{"compound": "La2Rh4Ge3Sn", "space_group": "P-4m2", "method": "ML-r²SCAN", "400–700 nm absorption cross section per volume of a sphere in water in the small-particle limit [μm²/μm³]": 19.4}